Q: What does ML-r2SCAN and HSE06 give for LiRuF6 (R-3)?
A: The birefringence is 0.01.

Task: estimate the ML-r2SCAN+U result for Fr₂CsMnF₆ (I4/mmm, No. 139).
Answer: estimated band gap with spin-orbit coupling 1.9 eV

Q: What does ML-r2SCAN+U shifted to the HSE06 gap give for NiGaVO₄ (P4₁22, No. 91)?
A: The refractive index at 589 nm (across c) is 2.1.

Task: estimate the ML-r²SCAN result for Mn₂₁Al₃Sb₈Pd₃₂ (Cmmm, No. 65).
Answer: lead of parallel spins over the best other order -19 meV per magnetic atom

Q: What does ML-r²SCAN give for Ba2Gd2Zr4O13 (C2/c) (at 300 K)?
A: The lattice thermal conductivity in 100 nm grains is 2.2 W/(m K).

Q: What does ML-r2SCAN+U shifted to the HSE06 gap give for SrNi(TeO4)2 (R-3)?
A: The Abbe number is 31.

Task: estimate the ML-r2SCAN+U result for Ba₃MgFe₈O₁₆ (P4̄m2, No. 115).
Answer: net moment 0.00 μB per atom

Task: estimate the ML-r²SCAN result for Ti₂Mn₃In₂Fe (P4₂/mmc, No. 131).
Answer: elastic constant (C44) 75 GPa